crystal	space group	method	ΔE_f [eV atom⁻¹]
Co9Ga8Sn2	No. 12	ML-r2SCAN meta-GGA	-0.08
CaBi2NpO8	Cmmm	ML-r2SCAN meta-GGA	-2.09
Ag8C4MnN2O6	No. 15	ML-r2SCAN+U+rVV10	-0.41
Sc2Ag4Zn5	P4/mbm	ML-r2SCAN meta-GGA	-0.18
Ag4CuRu	No. 12	ML-r2SCAN meta-GGA	0.21
Au2Ba5CaSn	No. 123	ML-r2SCAN meta-GGA	-0.60
Au3In3Ni3Rh4	No. 44	ML-r2SCAN meta-GGA	-0.14
AuF2La2	No. 65	ML-r2SCAN meta-GGA	-2.72
CsCeCrO4	Imma	ML-r2SCAN+U	-2.72
BeCa6Ge7La14O42	No. 1	ML-HSE06 hybrid DFT	-2.98
B18V8Zr3	No. 187	ML-r2SCAN+rVV10	-0.92
Hf3TiPt4Sn4	P-43m	ML-r2SCAN meta-GGA	-1.02
Br4Cl2NpRb2	No. 12	ML-r2SCAN+rVV10	-2.04
ordered Ba3Sb1.5P0.5	No. 166	ML-r2SCANh	-1.25
IrNbOF5·4H2O	No. 4	ML-r2SCAN+rVV10	-1.67
SiONH	P-62c	ML-r2SCAN+rVV10	-1.64
cadmium metaniobate (CdNb2O6)	No. 12	ML-r2SCAN+D4	-2.63
Fr7LiAc2Se9S4	P21	ML-r2SCAN+rVV10	-1.37
F6Sr2Zn	No. 64	ML-r2SCAN meta-GGA	-3.65
La6Pt2Ru	No. 14	ML-r2SCAN meta-GGA	-0.69
Ca2Te4Ti	No. 5	ML-DFT (PBEsol)	-1.12
Br2MgO24Sr4Te8	No. 19	ML-r2SCAN+rVV10	-1.73
Br2H32La12NiO4S6	No. 2	ML-r2SCAN+rVV10	-1.25
Cu2Ga3La4Zn3	No. 131	ML-r2SCAN meta-GGA	-0.45